Estimates, from a fitted model

# ML-estimated fundamental band gap [electron volts]; ML-estimated rigidity modulus [GPa]; ML-estimated Young's modulus [GPa]
K2In0.03Ga2.97AgS6 (C2/c), 2.69, 15.2, 39.7
PtBeN2, 1.33, 112, 274
Tl2SeI6, 1.22, 6.9, 18.2
Cu3SiP7, 1.50, 55, 139
Cs3Sr13P3Se14S8, 2.59, 18.1, 45.9
V2SiTe4, 0.26, 24.6, 61
SnS1.8Se0.2, 1.94, 22.0, 54
BiSnYSe4, 0.69, 21.1, 53
Ba2.97Pb0.03SnO, 0.43, 25.5, 62
AlP0.89Sb0.11, 1.98, 45.4, 113
NiMn2CePO3, 0.76, 58, 146
TlBi0.75Sb0.25Te2, 0.09, 20.2, 51
Gd2TiCaO6, 3.94, 80, 199
CsTmBe0.2Cd0.8Te3 (Cmcm), 1.80, 12.4, 31.2
Co4Nb2Te3O15, 2.88, 40.5, 102
Mg0.86Mn0.14SiN2, 4.27, 104, 262